Estimated by a model fitted to DFT

3C-SiC, $\mathrm{Fe_{i}}$ diffusion, singly positive by ML-predicted r2SCAN => migration barrier 2.52 eV